Machine-learning estimates, not calculations

crystal	space group	system	functional	result
monoclinic ZrO2	P21/c	As on Zr's site next to interstitial K	ML-HSE06	neutral complex dissociation energy 2.93 eV
silicon	-	As substituting for Si paired with substitutional Lu on the Si site at nearest-neighbour distance	estimated HSE06	pair binding energy at total charge 0 0.95 eV
wurtzite GaN	P63mc	Se-on-N substitution and substitutional S on the N site on neighbouring sites	ML-predicted HSE06	binding energy (positive if they attract) (between neutral defects) -0.46 eV
wurtzite AlN	-	nearest-neighbor pair of substitutional Mn on the Al sublattice and As replacing a N atom	ML-estimated HSE06	pair binding energy at total charge -1 0.32 eV
Hf0.5Zr0.5O2 in hafnia's polar orthorhombic form, with Hf and Zr in alternate (001) planes	-	Zn on the Zr sublattice immediately neighbouring a single La atom replacing Hf	ML-HSE06	binding energy (positive if they attract) (La_Hf(+1) + Zn_Zr(+1) → La_Hf–Zn_Zr(+2)) 0.99 eV
monoclinic HfO2	-	La on Hf's site next to interstitial Hf	estimated HSE06	binding energy, neutral complex from neutral partners 4.8 eV
InGaZnO4	P2/m	Sc_Zn substitution next to the Zn vacancy, an ordered alloy	ML-predicted HSE06	energy gain upon Sc_Zn(+1) + v_Zn(0) → Sc_Zn–v_Zn(+1) 0.3 eV